Estimates, from a fitted model

For each compound: ML-estimated bandgap [eV]; ML-estimated Debye temperature [K]; ML-estimated hardness [HV]; ML-estimated formation enthalpy [eV/atom]; ML-estimated volume per atom V₀ [Å³]
AsPCo | 0.35 560 1100 -0.41 14.20
Ti6KN7O6 | 1.86 540 800 -2.1 12.13
monoclinic LaBi$_{3}$S$_{6}$ (space group P2$_{1}$/m, no. 11) | 0.99 220 150 -0.8 25.3
Ca$_{3}$YbI$_{9}$ | 3.36 120 80 -1.8 42.4
Sr$_{3}$Al$_{0.75}$In$_{0.25}$Sb$_{3}$ | 0.87 220 260 -1.0 33.6
Na$_{0.5}$CoI$_{0.06}$O$_{1.94}$ | 1.43 420 726 -1.4 10.35
AgGa$_{0.27}$In$_{0.73}$Se$_{2}$ | 1.40 180 150 -0.48 26.4
Na$_{2}$Pd$_{0.5}$Sn$_{0.5}$Cl$_{4}$ | 2.34 200 100 -1.6 24.9
PrSc0.17In0.83O3 | 4.07 420 800 -3.0 13.84
Fe$_{0.94}$Cd$_{0.06}$S | 0.87 280 260 -0.53 17.13
YbV$_{2}$BiO$_{7.2}$S$_{0.8}$ | 1.65 330 557 -2.4 14.01
Mg$_{0.98}$Sn$_{0.02}$Cl$_{2}$ | 6.73 280 100 -2.2 22.4
AgBeP | 0.95 370 410 -0.21 14.32
Pb0.9La0.1Se | 0.39 180 67 -0.66 29.0
Pb4SI6 | 2.12 110 47 -0.58 36.8
orthorhombic Pt$_{2}$VO$_{3}$ (space group Cmc2$_{1}$, no. 36) | 0.77 330 900 -1.3 11.69
VSb(TeO4)2 | 2.67 340 513 -1.6 13.70
KGdTe1.2Se0.8 | 2.36 200 140 -1.7 33.1
AsPRh$_{0.5}$Pd$_{0.5}$ | 0.60 400 900 -0.51 16.68
KBa$_{2}$GaO$_{4}$ | 4.49 310 400 -2.6 17.96
monoclinic Rh$_{4}$H$_{6}$I$_{4}$Tc (space group C2/m, no. 12) | 1.29 180 230 -0.24 17.07
RbBiTe$_{2}$ | 0.58 160 77 -0.61 38.0
RbIn$_{0.9}$Dy$_{0.1}$I$_{3}$ | 1.95 100 65 -1.1 44.0
TlPbCl$_{2.25}$Br$_{0.75}$ | 3.25 130 30 -1.1 29.7